# A fitted model's guesses for possibly hypothetical materials (not calculations)

compound  space group  method  r2SCAN band gap with spin-orbit coupling [eV]
Rb3GeTe3  C2/c  ML-r2SCAN with spin–orbit coupling  1.45
As2 Se6 Si1 Tl2  P-3  ML-r2SCAN with spin–orbit coupling  1.17
CsKLi2Br4  P4/mcc  ML-r2SCAN with spin–orbit coupling  5.05
C2 Cl10 Cs4 O1  Pbca  ML-r2SCAN with spin–orbit coupling  4.16